Estimates for ideal, clean interfaces

Compound & Theory & Remark & W_sep [J/m^2] \\
\hline
Im-3m Nb(110) on Ia-3 La2O3(110) & ML-estimated r2SCAN+rVV10 & this method failed a lab check: work of separation & 1.4 \\
Pbcn Mo2C (101) on I41/amd ScVO4 (100) & ML-estimated r2SCAN+rVV10 & this method failed a lab check: work of separation & 2 \\
Sc(0001) on Ta2Si(112) (CuAl2 structure) & ML-estimated r2SCAN+rVV10 & this method has passed no lab check, and failed one on pairs that react & 3.8 \\
P-6m2 TaN (10-10) on Cmc21 BaMgF4 (010) & ML-estimated r2SCAN+rVV10 & this method failed a lab check: work of separation & 0.5 \\
Pm-3m TiRu (100) on Pa-3 ZnSe2 (100) & ML-estimated r2SCAN+rVV10 & this method failed a lab check: work of separation & 3.5 \\
R-3m Bi(0001) on Pm-3m VIr3(111) & ML-estimated r2SCAN+rVV10 & - & 1.6 \\
Fm-3m ErSb (100) on Pnma Nb2C (201) & ML-estimated r2SCAN+rVV10 & - & 2.4 \\
P6222 NbSi2(10-11) on P63/mmc Tm(0001) & ML-estimated r2SCAN+rVV10 & - & 3.4 \\
I4/mmm TiH2 (101) on R-3m Ti8C5 (01-12) & ML-estimated r2SCAN+rVV10 & - & 2.5 \\
Pmn21 AgCu2PS4(110) on P-3m1 TiS2(0001) & ML-estimated r2SCAN+rVV10 & - & 0.3 \\
P63/mmc Ti (10-11) on P4/nmm SmSF (001) & ML-estimated r2SCAN+rVV10 & this method failed a lab check: work of separation & 2.8 \\
Cmcm NiB(010) on Fm-3m Co2FeAl(111) & ML-estimated r2SCAN+rVV10 & - & 4.2 \\
R-3m Ba3V2O8 (0001) on R-3c Ga2O3 (0001) & ML-estimated r2SCAN+rVV10 & - & 1.4 \\
Im-3m Na(110) on P63/mmc Tb(10-10) & ML-estimated r2SCAN+rVV10 & - & 0.8 \\
Fm-3m CaS (100) on Ibam SiS2 (110) & ML-estimated r2SCAN+rVV10 & - & 0.2 \\
P6/mmm YSi2(10-11) on P4/nmm PrOCl(001) & ML-estimated r2SCAN+rVV10 & this method failed a lab check: work of separation & 0.3 \\
P4/mmm MnPt (101) on Pbam Ru5Si3 (010) & ML-estimated r2SCAN+rVV10 & - & 3.6 \\
Fd-3m SrPd2 (100) on Fm-3m Au (111) & ML-estimated r2SCAN+rVV10 & - & 2.3 \\
Pnma Nb2C(100) on Fddd Ag2SeO4(001) & ML-estimated r2SCAN+rVV10 & this method failed a lab check: work of separation & 4.2 \\
I41/amd Sn (110) on I-42m Cu2CdSnTe4 (101) & ML-estimated r2SCAN+rVV10 & this method failed a lab check: work of separation & 0.9 \\
R-3m Ba3V2O8 (01-12) on R-3c RhF3 (10-14) & ML-estimated r2SCAN+rVV10 & - & 1.5 \\
Fddd TiGe2 (111) on Pnma SrCO3 (001) & ML-estimated r2SCAN+rVV10 & this method failed a lab check: work of separation & 0.4 \\
R-3 MgPdF6 (01-12) on R-3c LaAlO3 (0001) & ML-estimated r2SCAN+rVV10 & - & 1 \\
Hf (0001)/MoN (10−11) interface & ML-estimated r2SCAN+rVV10 & this method has passed no lab check, and failed one on pairs that react & 4.7 \\
P6/mmm TaB2 (0001) on Pm-3n W (111) & ML-estimated r2SCAN+rVV10 & - & 5.7 \\
Fm-3m Ca(110) on R-3m RbLuSe2(11-20) & ML-estimated r2SCAN+rVV10 & this method failed a lab check: work of separation & 0.7 \\
P4/mbm Mo3B2 (201) on Pm-3m TbZn (110) & ML-estimated r2SCAN+rVV10 & - & 3.6 \\
R32 Ni3S2 (10-11) on Ccce AuSn4 (010) & ML-estimated r2SCAN+rVV10 & - & 0.9 \\
Pm-3m NbRh3 (110) on Pnma Ru2Si (010) & ML-estimated r2SCAN+rVV10 & - & 4.5 \\
Pnma LaInO3 (100) on P63/mmc LaSeF (10-12) & ML-estimated r2SCAN+rVV10 & - & 1.7 \\
I4/mmm TiH2(101) on Pnma Pd3B(001) & ML-estimated r2SCAN+rVV10 & - & 2.5 \\
Cmcm NiB (110) on P-3m1 Er2O2Se (01-11) & ML-estimated r2SCAN+rVV10 & this method failed a lab check: work of separation & 1.3 \\